Surrogate-model predictions

crystal; symmetry; case; method; result
4H-SiC; P6_3mc; Mg_Si–In_Si; surrogate HSE06; complex binding energy (positive means attraction) for (In_Si–Mg_Si)′′ from In_Si′ + Mg_Si′ -0.28 eV
HfO2; Pca2_1; Be_i–I_O; surrogate HSE06; complex binding energy (positive means attraction) for (I_O–Be_i)^••••• from I_O^••• + Be_i^•• -0.69 eV